Estimated by a model fitted to DFT

bixbyite Y₂O₃, Nb–Na complex (Nb_Y–Naᵢ); surrogate HSE06 hybrid DFT; binding energy Eb (positive means attraction) for n-type limit, EF = Ec: 0.46 eV
hexagonal La2O3 (space group P-3m1), vacancy of La next to interstitial Fe; ML-HSE06 hybrid DFT (remark: shallow levels aren't counted); (0/+1) donor level above the valence band: 1.53 eV
BAs (space group F4̄3m), Hᵢ diffusion, zinc-blende, q = +1; ML-r2SCAN meta-GGA; migration barrier: 0.59 eV
SiC (space group F-43m), Bi migration by the interstitial mechanism, 3C, charge +1; ML-predicted r2SCAN meta-GGA; migration barrier: 2.46 eV
alpha-Al₂O₃, Be–Ni complex (BeAl–NiAl); ML-predicted HSE06 hybrid DFT; binding energy Eb (positive means attraction) for (Be_Al-Ni_Al)⁰ from Be_Al⁰ + Ni_Al⁰: 0.81 eV
cubic ZnSe, Ta–Zn complex (Ta_Zn–Znᵢ); estimated HSE06 hybrid DFT; binding energy Eb (positive means attraction) for (Ta_Zn-Znᵢ)⁰ from Ta_Zn⁰ + Znᵢ⁰: 1.02 eV
monoclinic ZrO2 (space group P21/c), C on Zr's site next to interstitial H; ML-predicted HSE06 hybrid DFT; binding energy Eb (positive means attraction) for neutral defects: 2.3 eV
Sc₂O₃ (space group Ia3̄), v_O-mediated Se_O diffusion, bixbyite, q = 0; ML-estimated r2SCAN meta-GGA; migration barrier: 3.21 eV
GaSb (space group F4̄3m), Geᵢ diffusion, zinc-blende, q = +2; surrogate r2SCAN meta-GGA; migration barrier: 1.14 eV
cubic diamond (C), S–Mn complex (S_C–Mnᵢ); surrogate HSE06 hybrid DFT; binding energy Eb (positive means attraction) for (S_C-Mnᵢ)⁻¹ from S_C⁰ + Mnᵢ⁻¹: 3.34 eV
Si₂N₂O (space group Cmc2₁), Zn–Be complex (Zn_Si–Beᵢ); ML-estimated HSE06 hybrid DFT (remark: shallow levels aren't counted); (-2/0) transition level above the valence band: 5.35 eV
NiSi₂ (space group Fm3̄m), v_Ni-mediated Cl_Ni diffusion, fluorite-type; surrogate r2SCAN meta-GGA; migration barrier: 2.92 eV